Estimates for ideal, clean interfaces

cubic HgPo(110)/monoclinic Cu2GeS3(010) interface by ML-estimated r²SCAN+rVV10 (remark: this method failed a lab check: work of separation) => work of separation per unit area 0.73 J m⁻²
monoclinic CoGe(110)/cubic Pd(110) interface by ML-estimated r²SCAN+rVV10 => work of separation per unit area 3.89 J m⁻²
P63/mmc Re(10-11) on Immm Sr2PdO3(001) by ML-estimated r²SCAN+rVV10 (remark: this method failed a lab check: work of separation) => work of separation per unit area 1.72 J m⁻²
cubic KBr(100)/monoclinic BiVO4(11-1) interface by ML-estimated r²SCAN+rVV10 => work of separation per unit area 0.45 J m⁻²
P4/mmm NbRu(101) on Ccce AuSn4(110) by ML-estimated r²SCAN+rVV10 => work of separation per unit area 2.75 J m⁻²
Fe(110) on LaScO3(001) (orthorhombic perovskite structure) by ML-estimated r²SCAN+rVV10 (remark: this method failed a lab check: a work of adhesion's change between two substrates) => interface separation energy 1.75 J m⁻²
hexagonal TaGe2(0001)/hexagonal LaCu2(0001) interface by ML-estimated r²SCAN+rVV10 => work of separation per unit area 3 J m⁻²
La(001) on LiYF4(101) (scheelite structure) by ML-estimated r²SCAN+rVV10 (remark: this method failed a lab check: a work of adhesion's change between two substrates) => interface separation energy 0.51 J m⁻²
hexagonal Pt2Ge(10-10)/cubic Mo(100) interface by ML-estimated r²SCAN+rVV10 => work of separation per unit area 4.76 J m⁻²
trigonal Ge3N4(10-10)/cubic ZnRh2O4(110) interface by ML-estimated r²SCAN+rVV10 => work of separation per unit area 2.35 J m⁻²
P21 Te2O5(001) on C2/c SnNb2O6(100) by ML-estimated r²SCAN+rVV10 => work of separation per unit area 0.51 J m⁻²
cubic AlSb(111)A/orthorhombic SnS(100) interface by ML-estimated r²SCAN+rVV10 => work of separation per unit area 0.48 J m⁻²
I-4 Cu2ZnGeTe4(001) on Cmcm SnSe(010) by ML-estimated r²SCAN+rVV10 => work of separation per unit area 0.59 J m⁻²
Cmcm ZrGe2(010) on Cmcm YGe3(021) by ML-estimated r²SCAN+rVV10 => work of separation per unit area 2.1 J m⁻²
tetragonal Ba4Sb2O(001)/HfO2(010) (Pbca) interface by ML-estimated r²SCAN+rVV10 => work of separation per unit area 0.99 J m⁻²
tetragonal PdHg(101)/rhombohedral Ni3C(01-12) interface by ML-estimated r²SCAN+rVV10 => work of separation per unit area 3.05 J m⁻²